FeGa3 (Pnma), (101) surface by ML-RPBE => E_ads(O) from RPBE -0.37 eV
(211) La3HgN surface (#221) by ML-RPBE => E_ads(N) from RPBE -1.59 eV
(001) Ag6AuIn surface (#123) by ML-RPBE => E_ads(O) from RPBE 1.69 eV
(211) Ac4Ge3 surface (#220) by ML-RPBE => energy of adsorption of OH (GGA-RPBE) -2.06 eV
Cu2TiAl (Fm-3m), (110) surface by an ML model of the study of adsorption in HSE06 (starting from r2SCAN's structures) => H adsorption energy (HSE06) -0.83 eV
(310) Ti8NbPd7Au42 surface (#12) by an ML model of the study of adsorption in HSE06+D4 (starting from r2SCAN's structures) => HSE06+D4 adsorption energy of hydrogen -0.44 eV
(211) In4Ni3O9 surface (#62) by an ML model of the study of adsorption in HSE06+D4 (starting from r2SCAN's structures) => HSE06+D4 adsorption energy of oxygen 1.96 eV
(210) NiBe4Al surface (#216) by an ML model of the study of adsorption in HSE06+D4 (starting from r2SCAN+rVV10's structures) => HSE06+D4 adsorption energy of hydrogen -0.91 eV
(110) MnCo surface (#221) by ML-r²SCAN => CO adsorption energy (r2SCAN) -2.19 eV
(001) Ru4ZnAl2Sn surface (#123) by an ML model of the study of adsorption in HSE06+D4 (starting from r2SCAN's structures) => OH adsorption energy (HSE06+D4) -0.41 eV
(010) YHf3C4 surface (#1) by ML-RPBE => E_ads(O) from RPBE -1.22 eV
Ta6C5 (C2/m), (30-1) surface by an ML model of the study of adsorption in HSE06 (starting from r2SCAN+rVV10's structures) => O adsorption energy (HSE06) -1.29 eV